Approximate values from a learned model for known or invented materials (not calculations).

Calculations on amorphous Dy0.6Hf0.4O1.46N0.16 on 4H-SiC with ML-r2SCAN with hybrid band edges (remark: a learned potential made the glass; this method failed a lab check; 4f levels left out) yield an electron barrier of 0.3 eV.

With ML-r2SCAN with hybrid band edges, we obtain for the interface between amorphous Si0.8Al0.2O1.38N0.35 and GaN (remark: a learned potential made the glass; this method failed a lab check) an electron barrier of 3.5 eV.

With ML-r2SCAN with hybrid band edges, we obtain for the interface between amorphous Zr0.9Ga0.1O1.95 and 4H-SiC (remark: a learned potential made the glass; this method failed a lab check) an electron barrier of 0.4 eV.

Calculations on the interface between amorphous B0.7Si0.3O1.65 and 4H-SiC with ML-r2SCAN with hybrid band edges (remark: a learned potential made the glass; this method failed a lab check) yield an electron barrier of 3.7 eV.

Calculations on the interface between amorphous Ga0.9Ta0.1O1.6 and InP with ML-r2SCAN with hybrid band edges (remark: a learned potential made the glass; this method failed a lab check) yield an electron barrier of 0.9 eV.

Calculations on amorphous Mg0.6N0.4O1.6 on monolayer WSe2 with ML-r2SCAN with hybrid band edges (remark: a learned potential made the glass; this method failed a lab check) yield an electron barrier of 1.5 eV.

With ML-r2SCAN with hybrid band edges, we obtain for amorphous La0.8Sc0.2O1.5 on 4H-SiC (remark: a learned potential made the glass; this method failed a lab check) an electron barrier of 0.2 eV.

Calculations on the interface between amorphous In0.6Al0.4O1.09N0.27 and GaN with ML-r2SCAN with hybrid band edges (remark: a learned potential made the glass; this method failed a lab check) yield an electron barrier of -0.8 eV.

Calculations on amorphous Ga0.5Si0.5O1.07N0.46 on monolayer WSe2 with ML-r2SCAN with hybrid band edges (remark: a learned potential made the glass; this method failed a lab check) yield an electron barrier of 0.4 eV.

Calculations on the interface between amorphous Lu0.6Sc0.4O1.5 and 4H-SiC with ML-r2SCAN with hybrid band edges (remark: a learned potential made the glass; this method failed a lab check) yield an electron barrier of 0.3 eV.

With ML-r2SCAN with hybrid band edges, we obtain for the interface between amorphous Ga0.6La0.4O0.91N0.39 and 4H-SiC (remark: a learned potential made the glass; this method failed a lab check) an electron barrier of -0.3 eV.

Calculations on the interface between amorphous Ge2Dy2O7 and GaN with ML-r2SCAN with hybrid band edges (remark: a learned potential made the glass; this method failed a lab check; 4f levels left out) yield an electron barrier of 1.4 eV.

Calculations on amorphous Sr0.7Mg0.3O1 on 4H-SiC with ML-r2SCAN with hybrid band edges (remark: a learned potential made the glass; this method failed a lab check) yield an electron barrier of -0.4 eV.

With ML-r2SCAN with hybrid band edges, we obtain for the interface between amorphous Al0.6Ba0.4O1.3 and InP (remark: a learned potential made the glass; this method failed a lab check) an electron barrier of 2.6 eV.

With ML-r2SCAN with hybrid band edges, we obtain for the interface between amorphous AlPO3 and 4H-SiC (remark: a learned potential made the glass; this method failed a lab check) an electron barrier of 2.8 eV.

Calculations on amorphous B0.8Ho0.2O1.5 on InP with ML-r2SCAN with hybrid band edges (remark: a learned potential made the glass; this method failed a lab check; 4f levels left out) yield an electron barrier of 4.2 eV.